Approximate values from a learned model (not calculations):

When FePbCO5 in Cmmm is calculated with ML-r2SCAN+U, the hole mass is 1.83 m_e.

When CeV4O12 in Pbcn is calculated with ML-r2SCAN+rVV10, the hole mass is 6.7 m_e.

We ran ML-r2SCAN+rVV10 on RbTlSn3Br8 in P21/m and found that its hole mass is 1.70 m_e.

We ran ML-r2SCAN+U on Zr2Ni(PO4)2 in P21/c and found that its hole mass is 4.4 m_e.

When ZrV2O4 in Cmmm is calculated with ML-r2SCAN meta-GGA, the hole mass is 5.7 m_e.

We ran ML-r2SCAN+rVV10 on C12H6CdCo2N2O4 in C2/c and found that its hole mass is 13.1 m_e.

We ran ML-r2SCAN meta-GGA on Li3BaTcN3 in R-3 and found that its hole mass is 2.60 m_e.

We ran ML-r2SCAN meta-GGA on NaGaSi2O6 in Pbca and found that its hole mass is 6.8 m_e.

When AuAlTe2 in Cc is calculated with ML-r2SCAN+rVV10, the hole mass is 0.49 m_e.

When Li3TcN3 in P21/c is calculated with ML-r2SCAN meta-GGA, the hole mass is 4.7 m_e.

We ran ML-r2SCAN+rVV10 on Sn2GeBr6 in I-43m and found that its hole mass is 1.92 m_e.

When ZrGeMoO6 in P42nm is calculated with ML-r2SCAN+U, the hole mass is 7.7 m_e.

We ran ML-r2SCAN+rVV10 on K3Sc2BiS6 in C2/m and found that its hole mass is 1.32 m_e.

When Al2PuCl8 in Pca21 is calculated with ML-r2SCAN+U+rVV10, the hole mass is 48 m_e.

We ran ML-r2SCAN+rVV10 on C12H14CoF2N2O8 in C2/m and found that its hole mass is 23.6 m_e.

We ran ML-r2SCAN+rVV10 on Li2Ce6Ge4Se3S13 in R3m and found that its hole mass is 26.1 m_e.

When Rb5Y2ZnCl13 in P-1 is calculated with ML-r2SCAN+rVV10, the hole mass is 8.0 m_e.

When Sr2CdSi2O7 in P-421m is calculated with ML-r2SCAN meta-GGA, the hole mass is 3.5 m_e.

When C14H16MgN2O12 in P-1 is calculated with ML-r2SCAN+rVV10, averaged at 300 K, the mean hole mass is 9.9 mₑ.

When Rb4ZnCdSn2 in C2/m is calculated with ML-r2SCAN meta-GGA, the hole mass is 1.26 m_e.

We ran ML-r2SCAN+rVV10 on MgZrAs2Se6 in Pbca and found that its hole mass is 1.16 m_e.

When KCr5P4Se8S10 in C2/m is calculated with ML-r2SCAN meta-GGA, the hole mass is 5.1 m_e.

We ran ML-r2SCAN+rVV10 on Fr2SnAs2S6 in P-3m1 and found that its hole mass is 1.39 m_e.

We ran ML-r2SCAN+rVV10 on Rb3Y3US8 in R-3m and found that its hole mass is 9.9 m_e.